Estimated by a model fitted to DFT

Calculations on InSe(0001) [R3m] covered by HfS₃(001) [P2₁/m] with ML-estimated r2SCAN+rVV10 yield a work of separation of 0.3 J/m2.

With ML-estimated r2SCAN+rVV10, we obtain for B-type pentoxide-type Ta₂O₅(111) covered by Be(0001) (remark: this method failed a lab check: a work of adhesion's change between two substrates) a work of separation of 0.7 J/m2.

Calculations on Pm-3m LuMg(110) on Fd-3m NdPt2(110) with ML-estimated r2SCAN+rVV10 yield a work of separation of 3.4 J/m2.

Calculations on V₂C(110) [Pbcn] covered by LiPd(0001) [P6̄m2] with ML-estimated r2SCAN+rVV10 yield a work of separation of 4 J/m2.